| Formula | Theory | Remark | Density (d) [g cm⁻³] |
|---|---|---|---|
| a-PbO-TeO₂-Al₂O₃ (molar ratio 64.9:32:3.1) | ML-r²SCAN+rVV10 | a learned potential made the glass | 7.22 |
| amorphous Ba62Nb38 oxide | ML-r²SCAN+rVV10 | a learned potential made the glass | 5.07 |
| a-Se₇₂Mg₂₁Te₇ | ML-r²SCAN+rVV10 | a learned potential made the glass | 4.27 |
| amorphous Hf58La31Te11 oxynitride with 6% N | ML-r²SCAN+rVV10 | a learned potential made the glass | 7.86 |
| a-Se₆₃Si₂₆Sb₁₁ | ML-r²SCAN+rVV10 | a learned potential made the glass | 3.71 |
| a-Ta₂O₅-MgO (molar ratio 51.5:48.5) | ML-r²SCAN+rVV10 | a learned potential made the glass | 6.95 |
| a-Ge₄₀Al₃₇Se₂₃ | ML-r²SCAN+rVV10 | a learned potential made the glass | 4.26 |
| a-Te₆₂Ge₂₅Se₁₃ | ML-r²SCAN+rVV10 | a learned potential made the glass | 5.22 |
| Fe₈₆Al₈Co₆ metallic glass | ML-r2SCAN | a learned potential made the glass | 7.33 |
| a-Ge₅₄Se₁₈Sb₁₄Te₁₄ | ML-r²SCAN+rVV10 | a learned potential made the glass | 5.32 |
| a-SiO₂-Al₂O₃-ZrO₂ (molar ratio 55:25:20) | ML-r²SCAN+rVV10 | a learned potential made the glass | 3.06 |
| a-In₂O₃-Ga₂O₃-SnO₂ (26.1 mol% SnO₂ and 19.1 mol% Ga₂O₃, balance In₂O₃) | ML-r²SCAN+rVV10 | a learned potential made the glass | 6.54 |
| a-ZnO-GeO₂-SiO₂-Ga₂O₃ (molar ratio 55.5:28.3:11.5:4.7) | ML-r²SCAN+rVV10 | a learned potential made the glass | 4.74 |
| amorphous Co65Mg35 oxide | ML-r²SCAN+rVV10 | a learned potential made the glass | 4.69 |
| a-In₂O₃-Al₂O₃-ZnO-SnO₂ (molar ratio 26.7:21.5:28.1:23.7) | ML-r²SCAN+rVV10 | a learned potential made the glass | 5.67 |
| a-Si₀.₅₆Ca₀.₂₇Al₀.₁₇O₀.₈₂N₀.₅₅ | ML-r²SCAN+rVV10 | a learned potential made the glass | 2.87 |
| a-SnO₂-In₂O₃-Ga₂O₃-ZnO (molar ratio 79.3:6.1:5.6:8.9) | ML-r²SCAN+rVV10 | a learned potential made the glass | 6.48 |
| a-Sb₄₆Ta₂₇S₂₇ | ML-r²SCAN+rVV10 | a learned potential made the glass | 7.57 |
| a-B₂O₃-CaO-Al₂O₃ (molar ratio 38.6:57.1:4.3) | ML-r²SCAN+rVV10 | a learned potential made the glass | 2.65 |
| Ga₇₆Ge₂₄ metallic glass | ML-r²SCAN+rVV10 | a learned potential made the glass | 5.64 |
| Ni₅₃Fe₄₂P₅ metallic glass | ML-r2SCAN | a learned potential made the glass | 8.21 |
| Co₄₃Mn₃₇B₂₀ metallic glass | ML-r2SCAN | a learned potential made the glass | 7.29 |
| amorphous As22Ge78 | ML-r²SCAN+rVV10 | a learned potential made the glass | 5.24 |
| a-Nb₂O₅-Bi₂O₃-SiO₂ (molar ratio 49.6:27.4:23) | ML-r²SCAN+rVV10 | a learned potential made the glass | 5.43 |